## Ca2BaRhO6 in P312
ML-r2SCAN+U results
Debye temperature from the mean phonon frequency: 590 K

## Zr3N2 in R-3m
ML-r2SCAN+rVV10 results
Debye temperature from the mean phonon frequency: 590 K

## TlCl3 in R-3
ML-r2SCAN+U+rVV10 results
Debye temperature from the mean phonon frequency: 273 K

## Zn2In2SnAs4Se13 in R-3
ML-r2SCAN+rVV10 results
Debye temperature from the mean phonon frequency: 256 K

## Sc2MgHf in R-3m
ML-r²SCAN results
Debye temperature from the mean phonon frequency: 306 K

## Ag(O2)F2 in P2/c
ML-r2SCAN+U+rVV10 results
Debye temperature from the mean phonon frequency: 528 K

## NaC2H in Pbcm
ML-r²SCAN results
Debye temperature from the mean phonon frequency: 1501 K

## Y2Zr3Te5Se in I4/mmm
ML-r2SCAN+rVV10 results
Debye temperature from the mean phonon frequency: 233 K

## CuGaW2O8 in C2/c
ML-r²SCAN results
Debye temperature from the mean phonon frequency: 720 K

## SnTa2Se4 in C2/m
ML-r²SCAN results
Debye temperature from the mean phonon frequency: 276 K

## Sr3VS5 in Pnma
ML-r2SCAN+rVV10 results
Debye temperature from the mean phonon frequency: 356 K

## Mg2SiGeAs2P2 in P3
ML-r²SCAN results
Debye temperature from the mean phonon frequency: 459 K

## Ta3P2 in I4/mmm
ML-r2SCAN+rVV10 results
Debye temperature from the mean phonon frequency: 408 K

## RaGeTeO6 in P-31c
ML-r²SCAN results
Debye temperature from the mean phonon frequency: 736 K

## HgSnF6 in R-3
ML-r2SCAN+U results
Debye temperature from the mean phonon frequency: 480 K

## YMg2Au9 in P63/mmc
ML-r²SCAN results
Debye temperature from the mean phonon frequency: 197 K

## BaCu8As4 in P-6m2
ML-r²SCAN results
Debye temperature from the mean phonon frequency: 253 K

## Cd3BeTe4 in I-42m
ML-r2SCAN+rVV10 results
Debye temperature from the mean phonon frequency: 271 K

## Sr2LiGeB9WO21 in P3m1
ML-r²SCAN results
Debye temperature from the mean phonon frequency: 1142 K

## Na2HgF4 in P21/c
ML-r²SCAN results
Debye temperature from the mean phonon frequency: 389 K

## Sc10Ni3Bi3S11 in C2
ML-r²SCAN results
Debye temperature from the mean phonon frequency: 389 K

## Mg2SnHfO6 in R3
ML-r2SCAN+U results
Debye temperature from the mean phonon frequency: 721 K

## ZnGaAlF6 in P312
ML-r²SCAN results
Debye temperature from the mean phonon frequency: 541 K

## FeCo3P4 in P4/mmm
ML-r²SCAN results
Debye temperature from the mean phonon frequency: 551 K

## SrCa2CdS4 in Cmmm
ML-r²SCAN results
Debye temperature from the mean phonon frequency: 333 K

## BaMg4Cu6O15 in Im-3m
ML-r2SCAN+U results
Debye temperature from the mean phonon frequency: 688 K

## SrIn in I4/mmm
ML-r²SCAN results
Debye temperature from the mean phonon frequency: 165 K

## BaGa2Ge2 in I4/mmm
ML-r²SCAN results
Debye temperature from the mean phonon frequency: 235 K

## RbMoO(SnO4)Cl in P4/nmm
ML-r2SCAN+U results
Debye temperature from the mean phonon frequency: 612 K

## Ta3Zn3Si2O13 in C2/m
ML-r²SCAN results
Debye temperature from the mean phonon frequency: 769 K

## FrCl in Fm-3m
ML-r2SCAN+rVV10 results
Debye temperature from the mean phonon frequency: 153 K

## Zn2GaS(PS4)2 in I4cm
ML-r2SCAN+U results
Debye temperature from the mean phonon frequency: 488 K